Machine-learning estimates, not calculations

| compound | case | method | remark | result |
|---|---|---|---|---|
| hexagonal La₂O₃ | substitutional C impurity at the O site adjacent to a substitutional Fe impurity at the La site | ML-HSE06 | shallow levels aren't counted | (2-/-) defect level below the bottom of the conduction band 1.74 eV |
| low quartz (O₂Si) | substitutional Lu impurity at the Si site adjacent to a substitutional Na impurity at the Si site | ML-estimated HSE06 | shallow levels aren't counted | (3-/2-) defect level below the bottom of the conduction band 3.04 eV |
| w-AlN | N antisite on the Al site adjacent to interstitial C | estimated HSE06 | shallow levels aren't counted | (0/+) defect level below the bottom of the conduction band 3.28 eV |
| α-Al₂O₃ | substitutional C impurity at the Al site adjacent to a substitutional Sr impurity at the Al site | estimated HSE06 | shallow levels aren't counted | (+/2+) defect level below the bottom of the conduction band 7.39 eV |